According to ML-r²SCAN with HSE06 band edges, nitrogen replacing barium in ordered Ba<sub>0.5</sub>Sr<sub>0.5</sub>SnSe<sub>1.5</sub>S<sub>0.5</sub> (P2<sub>1</sub>, No. 4) (optimal growth conditions for forming the defect) (remark: further charges may be stable) has an energy of defect formation with the Fermi level at the gap centre of 2.75 eV.
According to an ML model of the study of a defect (r²SCAN, against HSE06's band edges), nitrogen replacing oxygen in yttrium molybdate (Y<sub>2</sub>Mo<sub>3</sub>O<sub>12</sub>) (Pba2, No. 32) (remark: further charges may be stable) has a defect formation energy (DFE) with E<sub>F</sub> at the center of the band gap, under defect-favoring growth conditions of 3.38 eV.
At the ML-r²SCAN with HSE06 band edges level, a sodium interstitial in ordered Cd<sub>0.2</sub>Zn<sub>0.8</sub>Se (I-4m2, No. 119) (optimal growth conditions for forming the defect) (remark: further charges may be stable) shows an energy of defect formation with the Fermi level at the gap centre of 0.68 eV.
At the ML-r²SCAN with HSE06 band edges level, interstitial Ag in Ag2Zn3Cl8 (C2/m) (in the growth that favours it most) (remark: further charges may be stable) shows an energy of defect formation with the Fermi level at the gap centre of 0.69 eV.